Surrogate-model predictions

[ML-estimated HSE06] α-Al2O3, Li_Al substitution beside Li in place of one Al atom: binding energy (positive if they attract) (Li_Al(-1) + Li_Al(-1) → Li_Al–Li_Al(-2)) = 0.5 eV
[ML-HSE06] tungstenite (WS2) (P63/mmc), one K atom in place of a host W atom next to a single N atom replacing S: complex binding energy, K_W(-1) + N_S(-1) → K_W–N_S(-2) = 0.42 eV